Surrogate-model predictions

1. C16H14ClIO4 [P-1]: ML-r2SCAN+rVV10 hole eff. mass 9.7 m_0
2. BaSc2(SeO3)4 [#2]: ML-r2SCAN hole eff. mass 5.2 m_0
3. USn4Sb2O11 [#15]: ML-r2SCAN+U hole eff. mass 2.62 m_0
4. Ga6Ge4O17 [#13]: ML-r2SCAN hole eff. mass 6.6 m_0
5. Sr2Mn2O4Te [#2]: ML-r2SCAN+U hole eff. mass 1.24 m_0
6. Ba2AgBSe4 [#14]: ML-r2SCAN+rVV10 hole eff. mass 1.04 m_0
7. ordered Sr4Mg2Bi3Sb0.5As0.5 [#36]: ML-r2SCAN+rVV10 hole eff. mass 0.59 m_0
8. pyrochlore terbium titanate: ML-r2SCAN hole eff. mass 1.55 m_0